crystal; symmetry; theory; shear modulus G [GPa]
NbNi47Sn16; I41/amd; ML-DFT (r2SCAN); 78
LaAg4Al8; I4/mmm; ML-DFT (r2SCAN); 50